ScAl<sub>3</sub> in contact with BP (001); ML-r²SCAN with HSE06 band edges (remark: this method failed a lab check); electron barrier: 0.84 eV
ScRh<sub>3</sub> in contact with CdS (10-10); ML-r²SCAN with HSE06 band edges (remark: this method failed a lab check); electron barrier: -0.01 eV